Crystal & Symmetry & Method & Remark & Result \\
\hline
RbSi2P3 & C2/c & ML-r2SCAN+rVV10 & - & bulk elastic modulus 45.3 GPa \\
Cd0.125Mg0.875S0.9375Se0.0625/Al0.75In0.25P interface, coherently strained to (110)-oriented Al0.5625Ga0.4375As & - & ML-HSE06 + spin-orbit coupling & this method failed a lab check & barrier height for holes going from the first layer to the second layer -1.63 eV \\